Machine-learning estimates for materials that may not exist (not calculations).

Crystal; Method; Remark; Density ρ [g/cc]
amorphous Sn45Ga34Si13In8 oxide; ML-r2SCAN+rVV10; a learned potential made the glass; 5.7
a-N15S26Si7Te52; ML-r2SCAN+rVV10; a learned potential made the glass; 4.4
amorphous Si43Ta35Na17Ba5 oxide; ML-r2SCAN+rVV10; a learned potential made the glass; 4.7
a-Ti0.64Si0.3Nb0.06O2.03; ML-r2SCAN+rVV10; a learned potential made the glass; 3.3
a-Si0.7Zn0.17La0.13O1.765; ML-r2SCAN+rVV10; a learned potential made the glass; 3.3
a-Ba0.47Ta0.32Hf0.21O1.69; ML-r2SCAN+rVV10; a learned potential made the glass; 6.8
amorphous 48.1In2O3–35.1WO3–12.2SnO2–4.6Ga2O3 (mol%); ML-r2SCAN+rVV10; a learned potential made the glass; 6.8
amorphous Cu31Zn29Hf26In14 oxide; ML-r2SCAN+rVV10; a learned potential made the glass; 7.2
a-Zr0.56Si0.44O2; ML-r2SCAN+rVV10; a learned potential made the glass; 4.0
a-Hf0.81Al0.19OxNy (N/(N+O) = 0.43); ML-r2SCAN+rVV10; a learned potential made the glass; 9.1
amorphous Co55Fe8Nb37 alloy; ML-r2SCAN meta-GGA; a learned potential made the glass; 8.8
amorphous Ga47Zn40Al13 oxide; ML-r2SCAN+rVV10; a learned potential made the glass; 5.0
amorphous Co58Cr19Hf23; ML-r2SCAN meta-GGA; a learned potential made the glass; 10.4
a-Y0.52Ta0.24Zr0.24O1.86; ML-r2SCAN+rVV10; a learned potential made the glass; 6.2
a-Ba0.62Nb0.24Si0.14O1.5; ML-r2SCAN+rVV10; a learned potential made the glass; 5.0
a-Al0.58Zr0.3P0.12O1.77; ML-r2SCAN+rVV10; a learned potential made the glass; 3.8
amorphous Ge19Si4Te71Se6; ML-r2SCAN+rVV10; a learned potential made the glass; 5.2
amorphous Si58Al31La11 oxynitride with 25% N; ML-r2SCAN+rVV10; a learned potential made the glass; 3.3
amorphous 41HfO2–31ZrO2–28MgO (mol%); ML-r2SCAN+rVV10; a learned potential made the glass; 6.8
a-Te0.74Hf0.26O2; ML-r2SCAN+rVV10; a learned potential made the glass; 6.2
amorphous Fe50Al50 oxide; ML-r2SCAN+rVV10; a learned potential made the glass; 4.1
amorphous Ge19As32Se35Te14; ML-r2SCAN+rVV10; a learned potential made the glass; 4.6
amorphous Fe72Si17B11; ML-r2SCAN meta-GGA; a learned potential made the glass; 6.9
amorphous Al45Ca30Ba25 oxide; ML-r2SCAN+rVV10; a learned potential made the glass; 3.8